triclinic LaSiC6 [P-1, #2]; ML-r²SCAN; unscreened plasma frequency: 4.09 eV
tetragonal intermetallic Pt3Cu3Al2 [P4/mmm, #123]; ML-r²SCAN; unscreened plasma frequency: 5.29 eV